Surrogate-model predictions (not simulated directly).

ML-r²SCAN with HSE06 band edges gives the Nb₃Ga–AlGaAs₂(001) interface (remark: this method failed a lab check) an electron barrier height of 0.85 eV.
ML-r²SCAN with HSE06 band edges gives TaB on Si(001) (remark: this method failed a lab check) an electron barrier height of 0.48 eV.
ML-r²SCAN with HSE06 band edges gives the YIn–GaN(000-1) interface (remark: this method failed a lab check) an electron barrier height of 0.47 eV.
ML-r²SCAN with HSE06 band edges predicts that the ZrRu₂–GaN(000-1) interface (remark: this method failed a lab check) has an electron barrier height of 0.57 eV.
ML-r²SCAN with HSE06 band edges predicts that PdIn on H-terminated diamond(001) (remark: this method failed a lab check) has an electron barrier height of 4.91 eV.
ML-r²SCAN with HSE06 band edges predicts that ZrZn on Ge(001) (remark: this method failed a lab check) has an electron barrier height of 0.46 eV.
ML-r²SCAN with HSE06 band edges predicts that the NbPt₂–GaSb(100) interface (remark: this method failed a lab check) has an electron barrier height of 0.43 eV.
ML-r²SCAN with HSE06 band edges gives ScZn on α-Ga2O3(11-20) (remark: this method failed a lab check) an electron barrier height of 0.28 eV.